Estimated by a model fitted to DFT

lithium sulfide (110) on TbNiSb(110); ML-r2SCAN+rVV10; work of interfacial separation 0.8 J m-2
Cu(111) on Hf-ended SrHfO3(101) (orthorhombic perovskite structure); ML-r2SCAN+rVV10 (remark: this method failed a lab check: a work of adhesion's change between two substrates); work of separation (WoS) 1.26 J m-2
Nb₄AlC₃(0001) on copper indium sulfide (101); ML-r2SCAN+rVV10 (remark: this method failed a lab check: work of separation); work of interfacial separation 3.02 J m-2
CoGa(110) on thulium(101̄0); ML-r2SCAN+rVV10; work of interfacial separation 3.25 J m-2
Fd-3m LuRh2(111) on Im-3m W(111); ML-r2SCAN+rVV10; work of interfacial separation 4.94 J m-2
AuSn₄(010) on thorium diselenide (100); ML-r2SCAN+rVV10 (remark: this method failed a lab check: work of separation); work of interfacial separation 0.47 J m-2
scandium(0001) in contact with Sr-terminated strontium zirconate (101) (orthorhombic perovskite structure); ML-r2SCAN+rVV10 (remark: this method failed a lab check: a work of adhesion's change between two substrates); work of separation (WoS) 1.45 J m-2
PtIn₂(110) on LiGa(110); ML-r2SCAN+rVV10; work of interfacial separation 2.01 J m-2